These calculated values have been blurred a little, so none is exact

| crystal | space group | case | method | remark | result |
|---|---|---|---|---|---|
| wurtzite ZnO | - | Sn_Zn-V_Zn pair | approximate HSE06 | - | transition level for +2/+1 relative to the VBM 0.38 eV |
| HfZrO4 | Pc | C-on-O substitution in the first coordination shell of Y on the Zr sublattice, an ordered alloy | approximate HSE06 | C_O–Y_Zr(+5) has rearranged away from the named sites; C_O–Y_Zr(+5) may not be converged; the host may rearrange around C_O–Y_Zr(+3) | E(+5/+3) − E_VBM 2.53 eV |
| θ-Al2O3 | - | Hf at an Al site next to a missing O atom | approximate HSE06 | at or just beyond a band edge in HSE06 | location of ε(-1/-3) above the valence band edge 6.89 eV |
| 2H-WSe2 | P63/mmc | W vacancy in the first coordination shell of Mo substituting for W | approximate HSE06 | - | ε(-2/-3) above the valence band maximum 0.89 eV |